# ML estimates for real and hypothetical materials

[ML-r2SCAN meta-GGA] film of crystalline MoAlN₂ on HfO₂, with 4.5 interfacial O atoms per nm² (remark: a learned potential made the glass; this method failed a lab check): effective work function = 4.7 eV